# Estimates from a network trained on simulations for real and hypothetical materials (not simulated directly)

Calculations on barium gallate (space group R3) with ML-r²SCAN (remark: without LO-TO splitting) yield a highest Γ-point phonon frequency of 797 cm^-1.
With ML-r²SCAN, we obtain for a-SiO2/a-HfO2 (oxide layer: 75% B + 25% Lu) (remark: a learned potential made the glass; this method failed a lab check; the HfO2 is largely crystalline) a threshold voltage shift of -0.185 V.
With ML-r²SCAN, we obtain for La3Ta8Zn4Co (space group R3m) a bulk elastic modulus of 106 GPa.
Calculations on Rb2SrBeH6 (space group Fm-3m) with ML-HSE06 yield a predicted energy band gap of 4.02 eV.
Calculations on a (01-12)-oriented Ba3Nb2O8 surface (space group R-3m) (from the bulk band edges) with ML-HSE06 yield an ionization energy of 6.84 eV.
Calculations on Zr (0001) (P63/mmc) on top of GeO2 (10-10) (P3121) with ML-r2SCAN+rVV10 with HSE06 band edges (remark: this method failed a lab check) yield an Ec − EF at the interface of 0.38 eV.
Calculations on amorphous Te79Sb21 oxide with ML-r2SCAN with HSE06's shift (remark: a learned potential made the glass; this method failed a lab check) yield a predicted Tauc band gap of 3.53 eV.
With ML-r²SCAN, we obtain for La3YO6 (space group R-3) a bulk elastic modulus of 123 GPa.